Surrogate-model predictions

crystal & theory & remark & result \\
\hline
rhombohedral Sb$_2$Te$_3$(0001)/trigonal Er$_2$O$_2$Se(0001) junction & ML-r²SCAN+rVV10 & - & separation work 0.3 J m⁻² \\
orthorhombic ScSi(010)/rhombohedral HgIn(10$\bar{1}$4) junction & ML-r²SCAN+rVV10 & - & separation work 1.57 J m⁻² \\
cubic TiN(100)/tetragonal Sr$_4$P$_2$O(001) junction & ML-r²SCAN+rVV10 & this method failed a lab check: work of separation & separation work 0.7 J m⁻² \\
layered antiperovskite Na$_4$OI$_2$(001)/β-Mg$_2$Si(110) junction & ML-r²SCAN+rVV10 & - & separation work 0.19 J m⁻² \\
Pt3Sn(111) on ThO2(110) (fluorite structure) & ML-r²SCAN+rVV10 & this method failed a lab check: a work of adhesion's change between two substrates & ideal work of separation (W$_{sep}$) 1.13 J m⁻² \\
cubic Cu$_3$NbSe$_4$(100)/tetragonal Pb$_2$ZrTiO$_6$(110) [perovskite (100)] junction & ML-r²SCAN+rVV10 & - & separation work 0.93 J m⁻² \\
film of Co(0001) on B-terminated TiB$_2$(0001) & ML-r²SCAN+rVV10 & this method has passed no lab check, and failed one on pairs that react & ideal work of separation (W$_{sep}$) 5.17 J m⁻² \\
cubic Li$_2$AgSb(110)/cubic AlAs(110) junction & ML-r²SCAN+rVV10 & - & separation work 0.75 J m⁻² \\
rock-salt MgO(100)/cubic RbI(100) junction & ML-r²SCAN+rVV10 & - & separation work 0.26 J m⁻² \\
cubic Nb$_3$Pt(111)/hexagonal Sm(0001) junction & ML-r²SCAN+rVV10 & - & separation work 3.43 J m⁻² \\
I4/mcm CuAl2(101) on P4/nmm PaAs2(001) & ML-r²SCAN+rVV10 & - & separation work 1.49 J m⁻² \\
cubic SiGe(110)/tetragonal Si$_3$Ge(112) [diamond structure (110)] junction & ML-r²SCAN+rVV10 & - & separation work 3.35 J m⁻² \\
CsCl-type SmRh(110)/orthorhombic LaYO$_3$(100) junction & ML-r²SCAN+rVV10 & this method failed a lab check: work of separation & separation work 1.78 J m⁻² \\
Ni(111) on V-ended VB2(0001) (aluminium diboride structure) & ML-r²SCAN+rVV10 & this method has passed no lab check, and failed one on pairs that react & ideal work of separation (W$_{sep}$) 5.47 J m⁻² \\
orthorhombic SrNbO$_3$(010)/tetragonal SrS$_2$(112) junction & ML-r²SCAN+rVV10 & this method failed a lab check: work of separation & separation work 1.95 J m⁻² \\
Pmmn RuB2(001) on P3121 BaZnO2(10-10) & ML-r²SCAN+rVV10 & this method failed a lab check: work of separation & separation work 2.07 J m⁻² \\
hexagonal Y$_5$Ge$_3$(10$\bar{1}$0)/cubic TiC(100) junction & ML-r²SCAN+rVV10 & - & separation work 2.14 J m⁻² \\
hexagonal LaGa$_2$(10$\bar{1}$1)/rhombohedral Bi$_2$Se$_3$(0001) junction & ML-r²SCAN+rVV10 & this method failed a lab check: work of separation & separation work 0.76 J m⁻² \\
Im-3m W(100) on I-42d CuAlS2(101) & ML-r²SCAN+rVV10 & this method failed a lab check: work of separation & separation work 2.83 J m⁻² \\
L10 MnPt(101)/cubic Ag$_2$O(110) junction & ML-r²SCAN+rVV10 & this method failed a lab check: work of separation & separation work 2.61 J m⁻² \\
tetragonal CuMnAs(001)/C49 ZrSi$_2$(001) junction & ML-r²SCAN+rVV10 & - & separation work 2.97 J m⁻² \\
P42/mnm RuO2(100) on Pm-3m TmIn3(110) & ML-r²SCAN+rVV10 & - & separation work 3.23 J m⁻² \\
rhombohedral Bi$_3$Se$_4$(0001)/rock-salt MgO(100) junction & ML-r²SCAN+rVV10 & this method failed a lab check: work of separation & separation work 0.26 J m⁻² \\
cubic NbRuSb(110)/cubic GaP(110) junction & ML-r²SCAN+rVV10 & - & separation work 1.72 J m⁻² \\